Predictions of a model fitted to DFT for known or invented materials (not simulated directly)

Formula  Symmetry  System  Method  Remark  Result
Cl8 H2 In1 Mo1  P-1  -  ML-r2SCAN+rVV10  -  heat of formation -1.06 eV per atom
amorphous germanium-antimony-tellurium-sulfur (4 at.% Ge, 43 at.% Sb, 45 at.% Te and 8 at.% S)  -  -  ML-r2SCAN+D3  a learned potential made the glass  estimated band gap excluding tail states 1.03 eV
Pt(111)/ML ZrSe$_{3}$ junction  -  -  ML-r2SCAN+rVV10 with HSE06 band edges  this method failed a lab check  Schottky barrier to the conduction band 0.33 eV
B1 N3 Zn3  P6$_{3}$/mmc  Zn vacancy diffusion, ion charge: 2, path: the easiest  ML-r2SCAN on a learned potential's paths  -  migration energy 0.75 eV
Co7Ir  Fm-3m  -  ML-GGA-PBEsol  -  ρ(300 K) 9.2 uOhm cm
Ca2PtSn2  C2/m  -  ML-r²SCAN  -  bulk modulus B$_{0}$ 60 GPa
amorphous P55Sc24Zr21 oxide  -  -  ML-r2SCAN+rVV10  a learned potential made the glass  Young's modulus E 72 GPa
TiAl(101)/Ta$_{2}$C(01−12) (anti-CdI2 type) stack  -  -  ML-r2SCAN+rVV10  this method failed a lab check  work of interfacial separation per unit area 3.61 J m-2
Ag(001)/Li$_{3}$PO$_{4}$(010) (lithiophosphate type) stack  -  -  ML-r2SCAN+rVV10 with HSE06 band edges  -  Schottky barrier to the conduction band 4.30 eV
TaC(100)/ML h-BN junction  -  -  ML-r2SCAN+rVV10 with HSE06 band edges  this method failed a lab check  Schottky barrier to the conduction band 2.00 eV
SrHf0.25Ge0.75O3/CaZr0.75Ti0.25O3 on SrHf0.5Ti0.5O3(001)  -  -  an ML model of a dielectric-dependent hybrid + spin-orbit coupling  this method failed a lab check  VBM of SrHf$_{0.25}$Ge$_{0.75}$O$_{3}$ relative to CaZr$_{0.75}$Ti$_{0.25}$O$_{3}$ 0.35 eV
AuAgCl$_{4}$ homobilayer  -  -  ML-r2SCAN+rVV10  this method failed a lab check  separation work 0.233 J m-2
a-Si$_{19.9}$Al$_{12.5}$Mg$_{4.4}$O$_{63.1}$  -  -  an ML model of a learned potential  -  mass density 2.45 g/cm^3
Eu5Hf14Bi5  P4/mmm  -  ML-r²SCAN  -  rigidity modulus 35.7 GPa
tetragonal AlInAs$_{2}$(100) [zincblende (110)] with a tetragonal BaHI(001) overlayer  -  -  ML-r2SCAN+rVV10 with HSE06 band edges  -  VBM of BaHI relative to AlInAs$_{2}$ -1.01 eV
B2 Cu2 Fe1 Rh5(110) slab  P4/mbm  -  ML-r²SCAN  -  WF 4.67 eV